Surrogate-model predictions

Fm3̄m HoS(100)/I4̄2d ZnSiAs₂(100) interface; surrogate r2SCAN+rVV10 (remark: this method failed a lab check: work of separation); work of interfacial separation 0.89 J/m²